# Approximate values from a learned model (not simulated directly)

Within ML-r²SCAN, monoclinic molybdenum trioxide (MoO₃) in P2₁/c is found to have a static dielectric constant of 43.2.
trigonal Rb₄Si₂Sn₇O₂₀ in P-31m was studied in ML-r²SCAN, where its static dielectric constant equals 8.2.
Within ML-r²SCAN+rVV10, rhombohedral BiGdO₄ in R-3m is found to have a static dielectric constant of 18.7.
Within ML-r²SCAN and PBEsol+U, GdTiO3Cl in C2/m is found to have a static dielectric constant of 22.9.
Within ML-r²SCAN, orthorhombic copper zinc germanium sulfide (Cu₂ZnGeS₄) in Pmn2₁ is found to have a static dielectric constant of 10.0.
Within ML-r²SCAN and r²SCAN+rVV10, rhombohedral RbLa₂YTl₂Te₆ in R-3m is found to have a static dielectric constant of 16.6.
orthorhombic CaAlGeO₄(OH) in P2₁2₁2₁ was studied in ML-r²SCAN, where its static dielectric constant equals 9.8.
DyOI in P21/c was studied in ML-r²SCAN, where its static dielectric constant equals 10.5.
Within ML-r²SCAN, trigonal Sn₂GeS₆ in P-31m is found to have a static dielectric constant of 14.7.
LiCdScO3 in P2/c was studied in ML-r²SCANh, where its static dielectric constant equals 21.1.
monoclinic Mg₂Ge₃O₈ in C2/m was studied in ML-HSE06, where its static dielectric constant equals 9.2.
monoclinic Cu₂MoO₅ in P2₁/c was studied in ML-r²SCAN+U and HSE06, where its static dielectric constant equals 8.9.
Within ML-r²SCAN and r²SCAN+rVV10, KPrCdZnS4 in P3m1 is found to have a static dielectric constant of 11.2.
Within ML-r²SCAN, monoclinic K₂La₂Ga₂O₇ in C2/c is found to have a static dielectric constant of 15.4.
Within ML-r²SCAN and r²SCAN+rVV10, tetragonal TiCd₈Sn₇P₁₆ in P4/mmm is found to have a static dielectric constant of 16.6.
Within ML-r²SCAN and r²SCAN+rVV10, orthorhombic Fr₂PtS₂ in Immm is found to have a static dielectric constant of 9.1.